Estimates from a network trained on simulations for materials that may not exist (not first-principles results)

When Zn4HgCd4S9 [P3m1] is calculated with ML-r2SCAN, the shear modulus G is 21.8 GPa.